Estimates for ideal, clean interfaces

TaMoN(001) [P4/nmm] on top of RuO2(100) [P4_2/mnm] by surrogate r2SCAN+rVV10 -> work of separation 2.8 J/m²
TiN(100) [Fm-3m] on top of NbRu(101) [P4/mmm] by surrogate r2SCAN+rVV10 -> work of separation 3.31 J/m²
PbTiO3(100) [Pm-3m] on top of Th2N2Te(102) [I4/mmm] by surrogate r2SCAN+rVV10 -> work of separation 1.99 J/m²
YB12(100) [Fm-3m] on top of YGa2(10-11) [P6/mmm] by surrogate r2SCAN+rVV10 -> work of separation 2.65 J/m²
Al(001)/rutile-structured RuO2(101) stack by surrogate r2SCAN+rVV10 (remark: this method has passed no lab check, and failed one on pairs that react) -> work of separation 4.17 J/m²
YB2(11-20) [P6/mmm] on top of Ir(100) [Fm-3m] by surrogate r2SCAN+rVV10 -> work of separation 4.66 J/m²
La4Ti3O12(10-14) [R-3] on top of CdP2(100) [Pna2_1] by surrogate r2SCAN+rVV10 -> work of separation 1.02 J/m²
Ir(111) on YPO4(100) (zircon structure) by surrogate r2SCAN+rVV10 (remark: this method failed a lab check: a work of adhesion's change between two substrates) -> work of separation 0.84 J/m²